Task: estimate the ML-r2SCAN result for W in the Al matrix (T = 900 K).
Answer: Gibbs free energy of grain boundary segregation -0.34 eV

Q: What does ML-r2SCAN give for S in the Pd matrix (T = 800 K)?
A: The Gibbs free energy of grain boundary segregation is -1.04 eV.